README: all listed values are machine-learned estimates of what the stated method would give and should not be cited as calculations or measurements. Some random noise has been added.

Next is the first-neighbour pair formed by Hf at a site normally held by La and substitutional C on the O site in La2O3, where ML-estimated HSE06 puts the pair dissociation energy (energy needed to split the neutral pair into isolated neutral defects) at about 3.39 eV.
The ML-estimated HSE06 result for the defect-pair binding energy (all species neutral, positive for attraction) of a complex of an extra C atom between lattice sites and Te substituting for O at nearest-neighbour separation in rutile TiO2 is -0.5 eV.
The entry for an extra F atom between lattice sites paired with a single Te atom replacing F at nearest-neighbour distance in fluorite CaF2 (remark: all defects neutral) records the ML-estimated HSE06 binding energy as about 1.3 eV.
The entry for one Zn atom in an interstitial position adjacent to an interstitial Na atom in θ-Al2O3 records the ML-estimated HSE06 neutral-state binding energy as about 0.6 eV.
For BeO with the P-on-O substitution sitting right next to a single Br atom replacing O, the ML-estimated HSE06 binding energy (drop in energy from two distant neutral defects to one neutral pair) is 5.11 eV.
For the binding energy of one Mo atom in an interstitial position and interstitial Co side by side in monoclinic ZrO2 (remark: all defects neutral), ML-estimated HSE06 yields 0.47 eV.
When a defect pair in TiO2 (I41/amd) with the Pt-on-Ti substitution next to Sn occupying one Ti site is treated with ML-estimated HSE06, the neutral-pair binding energy (positive when the pair is more stable than its separate neutral parts) is 0.3 eV.
ML-estimated HSE06 | the 1NN complex of Si at a site normally held by O with the Sb_Be substitutional defect in BeO | neutral complex binding energy | 4.55 eV
ML-estimated HSE06 puts the binding energy (cost of moving the two defects far apart, all species neutral) for a complex of substitutional Si on the N site and Si substituting for N at nearest-neighbour separation in bulk hexagonal BN at 1.5 eV.
At the ML-estimated HSE06 level, the pairing energy (isolated neutral defects minus neutral pair, positive if bound) for the Cl_i defect directly beside the Ag_i defect in GaSb (F-43m) is 0.6 eV.
We consider a defect pair in polar orthorhombic HfO2 with substitutional Ni on the Hf site next to the W-on-Hf substitution (remark: all defects neutral), for which the ML-estimated HSE06 pair binding energy is about 1.4 eV.
Question: For diamond containing Br on the C sublattice and the Pd_i defect as nearest neighbours, what is the neutral binding energy (referenced to the two isolated neutral defects, positive if pairing is favoured) in ML-estimated HSE06? Answer: 1.4 eV.
The ML-estimated HSE06 value of the neutral-pair binding energy for a defect pair in InP (F-43m) with S occupying one P site next to an extra Co atom between lattice sites is about 0.51 eV.
